Estimates, from a fitted model

compound | ML-estimated C11 [GPa]
Ta0.44W0.56 is 400
CsKBr2 (#225) is 33
Mo3Sb3.47Te3.53 is 170
CdIrI6 is 27
CoRuF6 is 52
Rh0.25Ni0.75 is 270
FNbS is 240
Cu0.96Ru0.04 is 180
Sr(HO)2 is 90
Cs9Na3ZnBi3Br23 is 28
KInO2 is 200
CsRbCl2 is 37
Fe0.35Ni0.65 is 250
SrTa2Pb3O9 is 130
VAlO4 (#154) is 70
EuRuIn5 is 120
As0.1P0.9 is 140
AgSb is 90
W0.75Nb0.25 is 450
NiZrO3 (#167) is 330
Sb0.4Bi0.6 is 76
Os0.3Ru0.7 is 632
Fe2.925Ca0.081Zn0.069Al1.9C3O0.1S11.9 is 73
Mn0.85Eu0.15Os0.94 is 320
W0.6Co0.4 (#229) is 440
Sb2Te1.75S1.25 is 75
Hf0.9Y0.1O1.909 is 380
Co0.2SiRu0.8 is 380
Fe0.5Mn0.5 is 190
GaO is 140
YPSe4 is 70
CeMg4P12 is 110